Crystal; Space group; Theory; Predicted Eg [eV]
LaYO2; R-3m; ML-HSE06 hybrid DFT; 0.0